Estimates, from a fitted model

Columns: ML-estimated static dielectric constant; ML-estimated band gap E_g [electronvolts]
Li4Sc6Fe3O14 is 16, 2.66
CoTeWO6 (P2_12_12) is 14, 3.08
Al2CdGe4Br4O6 is 9, 3.54
Ca4LuB3O10 is 10, 6.38
K2H2SeBr4O2 is 6.1, 3.23
RbEu(SeO4)2 is 8.0, 2.82
Tl4GeO4 is 15, 2.39
K0.2Na0.8F is 5.3, 10.67
Ba2MnO6Se is 14, 2.27
CsGeAsO5 is 8, 4.60
V2Fe2O7 is 22, 0.94
K2Ba(SO4)2 is 9, 7.61
Ge3Bi2Se0.3O8.7 is 12, 3.68
In2Co(PO4)3 is 7.4, 3.36
Sc2Ca3Pb3O12 is 18, 2.73
Ta2Cu4O9 is 15, 2.37
BiDyO3 is 31, 2.89
CuFe2F6 is 9, 2.35
Ba2NiGe2O7 is 9, 4.14
Ca2MnSi2O7 (P-421m) is 11, 5.02
Ba3P2 is 25, 1.09
LiLaNb2O7 is 47, 3.60
FeBi2S4 is 36, 0.65
Na8Mg6As6Ir2O23 is 7.4, 2.89
Sr4YB3O10 is 10, 6.01
ErTiNbO6 is 26, 3.64
Mg3V4TeO15 is 11, 2.79
Na2Zn2Mo3O9 is 13, 1.37
K2Pb(SeO4)2 (R-3m) is 17, 4.10
Sr3YNb3O12 is 35, 4.20
Sr2FeSBrO5 is 9, 2.50
Y2MnSO6 is 12, 3.58